Output of a DFT surrogate for real and hypothetical materials:

Ca₅Ge₂N₆ (Cmcm, #63), temperature: 300 K by ML-r²SCAN => kL (no isotope scattering) 2.25 W/(m·K)
AcH₂LaTe₂ (P6̄m2, #187) by ML-r²SCAN => conduction-band effective mass 0.46 m_0
actinium cobalt carbide AcCoC₂ (Amm2, #38), (100) facet by ML-RPBE => adsorption energy of atomic hydrogen at the GGA-RPBE level -0.54 eV